{"compound": "TiNbTeGa", "space_group": "No. 99", "method": "ML-r2SCAN meta-GGA", "estimated electronic band gap [eV]": 0.0}
{"compound": "C8H3Cl2FN2", "space_group": "No. 14", "method": "ML-r2SCAN+rVV10", "estimated electronic band gap [eV]": 2.9}
{"compound": "BaNa2Zr2Ga2SO12", "space_group": "P-1", "method": "ML-r2SCAN meta-GGA", "estimated electronic band gap [eV]": 4.0}
{"compound": "K5ClBr4", "space_group": "I4/mmm", "method": "ML-r2SCAN+rVV10", "estimated electronic band gap [eV]": 5.1}